Machine-learned estimates follow: all values approximate what the named method would give, and none is a calculation or measurement. Some random noise has been added.

The ML-HSE06 value of the total association energy (energy released when the vacancy and all dopants come together, all species neutral) for the InBe3V complex in germanium is 2.5 eV.
Entry for the defect in silicon made by adding O at an interstitial site to a cluster of four N substituted next to a vacancy: ML-HSE06 trapping energy (energy released when the neutral cluster binds one more neutral interstitial) = -1.77 eV.
ML-HSE06 predicts the full dissociation energy (cost of separating the cluster into a vacancy and individual dopants, all neutral) for the dopant-decorated vacancy SbBe2V in Si (Fd-3m) to be about 4.51 eV.
Based on ML-HSE06, the defect-pair binding energy (all species neutral, positive for attraction) for the 1NN complex of P on the Si sublattice with a single P atom replacing Si in SiGe is estimated at 0.3 eV.
In ML-HSE06, the binding energy (separated minus paired, all defects neutral) associated with an interstitial vanadium atom paired with Mn on a host lattice site at nearest-neighbour distance in silicon is 2.64 eV.
Density functional theory with ML-HSE06 puts the binding energy (separated minus paired, all defects neutral) for the Al_Si substitutional defect and a single Mo interstitial on neighbouring sites in silicon at 1.84 eV.
